# Approximate values from a learned model (not first-principles results)

[ML-r2SCAN + spin-orbit coupling] GeCd2Cl6 (P-31m): valence spin splitting = 0.00 meV
[ML-r2SCAN + spin-orbit coupling] KRb5LiInBi3 (P21/c): valence spin splitting = 0.00 meV